## AlZrBSiON glass (14.1 at.% Al, 9.6 at.% Zr, 9.2 at.% B, 8.7 at.% Si, 32.1 at.% O and 26.3 at.% N)
ML-r2SCAN+rVV10 results
remark: a learned potential made the glass
mass density: 3.55 g cm⁻³